orthorhombic AuTi (0 1 0) [Cmcm] was studied in ML-BEEF-vdW, on RPBE's structures, where its OH adsorption energy (BEEF-vdW) equals -1.44 eV. Within ML-RPBE, the (100) surface of La6Si2Sb [Immm] is found to have a RPBE E_ad(OH) of -2.38 eV. tetragonal Ag3ZrSi (1 2 0) [P4/m] was studied in ML-r2SCAN, where its ΔE_H* (r2SCAN) equals -0.49 eV. chalcopyrite lithium selenogallate (1 1 0) was studied in ML-r2SCAN, where its DFT-r2SCAN NH3 adsorption energy equals -1.27 eV. Within an ML model of the study of adsorption in HSE06 (starting from r²SCAN's structures), hexagonal Ga3Ho (0001) [P6_3/mmc] is found to have a F adsorption energy (HSE06) of -1.82 eV. cubic Ti3NaO4 (2 1 1) [Pm-3n] was studied in ML-RPBE, where its RPBE-calculated hydrogen adsorption energy ΔE_H* equals -0.71 eV. Within ML-RPBE, the (21-31) surface of MgNi21In6S7 [R-3] is found to have a RPBE-calculated oxygen adsorption energy ΔE_O* of 0.24 eV. cubic BiSc7 (3 1 0) [Fm-3m] was studied in ML-r2SCAN, where its ΔE_Cl* (r2SCAN) equals -3.42 eV. Within an ML model of the study of adsorption in HSE06+D4 (starting from r²SCAN's structures), tetragonal RhSrTe3 (1 0 0) [I4mm] is found to have an energy change on oxygen adsorption using the HSE06 hybrid functional with Grimme's D4 dispersion of 0.90 eV. Within ML-RPBE, orthorhombic Pt4Mn5Ge (0 1 0) [Cmmm] is found to have a RPBE E_ad(OH) of 0.04 eV. orthorhombic Nb2GaV2 (0 2 1) [Cmce] was studied in ML-BEEF-vdW, on RPBE's structures, where its BEEF-vdW hydrogen adsorption energy E_ads equals -0.89 eV. monoclinic C15H8N2OS (1 0 0) [P2_1] was studied in ML-r2SCAN, where its ΔE_S* (r2SCAN) equals 0.29 eV.